Surrogate-model predictions

{"formula": "InP(111)B/BaAgSb(0001) junction", "xc": "surrogate r²SCAN+rVV10", "interfacial work of separation [J/m^2]": 1.15}
{"formula": "Pm-3m AuZn(110) on Pnnm OsAs2(010)", "xc": "surrogate r²SCAN+rVV10", "remark": "this method failed a lab check: work of separation", "interfacial work of separation [J/m^2]": 1.7}